{"formula": "MgSi3/amorphous SiO2 gate stack", "xc": "ML-r2SCAN", "remark": "a learned potential made the glass", "work of separation with slabs frozen at the interface geometry [J/m2]": 1.3}
{"formula": "crystalline NbRu/amorphous HfO2 gate stack", "xc": "ML-r2SCAN", "remark": "a learned potential made the glass", "work of separation with slabs frozen at the interface geometry [J/m2]": 3.2}
{"formula": "Rh/amorphous ZrO2 gate stack", "xc": "ML-r2SCAN", "remark": "a learned potential made the glass", "work of separation with slabs frozen at the interface geometry [J/m2]": 1.8}
{"formula": "Cr3Al on amorphous ZrO2", "xc": "ML-r2SCAN", "remark": "a learned potential made the glass", "work of separation with slabs frozen at the interface geometry [J/m2]": 2.5}